Rb2UOCl5 in I4mm, (110) surface / ML-r²SCAN+U / ionization potential: 6.4 eV
Ge3Te5S2 in I4/m, No. 87, (310) face / ML-r²SCAN+rVV10 / ionization potential: 5.3 eV
CsFeO2 in I-42d, No. 122, (110) face / ML-r²SCAN / ionization potential: 3.4 eV
RbTaTe2 in P6_3/mmc, No. 194, (0001) face / ML-r²SCAN+rVV10 / ionization potential: 1.8 eV